Surrogate-model predictions

{"formula": "alpha-Al2O3", "sg": "R-3c", "case": "P on O's site next to Te on O's site", "xc": "estimated HSE06", "remark": "shallow levels aren't counted", "(2+/+) double donor level above the valence band [eV]": 2.35}
{"formula": "zinc-blende cadmium telluride", "case": "interstitial P diffusion, q = +1", "xc": "ML-estimated HSE06", "migration barrier [eV]": 0.69}